Within ML-r2SCAN+U and HSE06, CuCrAs2O7 [No. 1] is found to have a maximum longitudinal piezoelectric voltage coefficient g33* of 72 mV m/N.

Hf2TiPd4Te4 [No. 121] was studied in ML-DFT-r2SCAN, where its maximum longitudinal piezoelectric voltage coefficient g33* equals 5 mV m/N.